A fitted model's guesses for known or invented materials:

Rb3(B12H12)Br (R-3m) by ML-r2SCAN => electron effective mass 0.43 electron masses
BiScLa3As3Se6 (P21) by ML-r2SCAN, over all directions => electron effective mass 0.28 electron masses
C10H18N4O3 (Cmcm) by ML-r2SCAN+rVV10 => electron effective mass 5.3 electron masses
Cr3NaTe3 (P63/m) by ML-r2SCAN+rVV10 => electron effective mass 0.76 electron masses